Estimated by a model fitted to DFT

compound	symmetry	case	method	remark	result
monoclinic hafnium(IV) oxide	P2₁/c	interstitial N next to interstitial F	ML-predicted hybrid DFT (HSE06)	shallow levels aren't counted	double donor level (+2/+1) above Ev 1.44 eV
theta-aluminum(III) oxide	-	interstitial H next to Ge replacing Al	ML-predicted hybrid DFT (HSE06)	-	pairing energy (> 0 is attractive) for Fermi level in the middle of the gap -0.6 eV
4H-carborundum	-	Te replacing Si next to Cl replacing C	ML-predicted hybrid DFT (HSE06)	-	pairing energy (> 0 is attractive) for Fermi level at the conduction band minimum 1.5 eV